Surrogate-model predictions

At the ML-r²SCAN+rVV10 level, Ni(111) in contact with LaInO3(010) (remark: this method failed a lab check: a work of adhesion's change between two substrates) shows an interface separation energy of 2.2 J/m².